Machine-learning estimates, not calculations

Crystal & Space group & System & Method & Result \\
\hline
bixbyite In2O3 & Ia-3 & nearest-neighbour pair of substitutional As on the In site and one K atom in an interstitial position & estimated HSE06 & binding energy (positive if they attract) (As_In(0) + K_i(+1) → As_In–K_i(+1)) 0.43 eV \\
Si2N2O & Cmc21 & diffusing Re interstitials in charge state 0, orthorhombic & ML-predicted HSE06 & hopping barrier for long-range diffusion 0.92 eV \\
β-Ga2O3 & - & complex of substitutional niobium on the gallium sublattice and niobium at a gallium site & surrogate HSE06 & binding energy with the Fermi level at the conduction band's bottom 0.34 eV \\
β-Si3N4 & - & nearest-neighbor pair of a S_N substitution and Hf substituting for Si & ML-predicted HSE06 & binding energy for E_F pinned at the conduction band's bottom -0.03 eV \\
4H-SiC & - & substitutional Ag on the Si site directly beside the H interstitial & ML-HSE06 & binding energy when E_F lies at the valence band's top 0.89 eV \\
wurtzite AlN & P63mc & Zn on Al's site next to interstitial vanadium (V, which isn't a vacancy) & surrogate HSE06 hybrid DFT & binding energy (positive if they attract) (between neutral defects) 4.36 eV \\
θ-Al2O3 & - & copper interstitial beside carbon on the oxygen site & ML-predicted HSE06 & binding energy in the neutral charge state 4.15 eV \\
monoclinic ZrO2 & - & Cl atom occupying an O site next to a Ga atom occupying an O site & estimated HSE06 & binding energy for Cl_O(+1) + Ga_O(+5) → Cl_O–Ga_O(+6) -0.07 eV \\